ML-r²SCAN gives lanthanum dialuminide (P6/mmm) (remark: without LO-TO splitting) a highest phonon wavenumber at q = 0 (without LO–TO splitting) of 343 1/cm.
ML-r²SCAN+rVV10 with HSE06 band edges gives single-layer HfS$_2$ supported on Hf(0001) (remark: this method failed a lab check) a Φ$_{Bn}$ of 0.43 eV.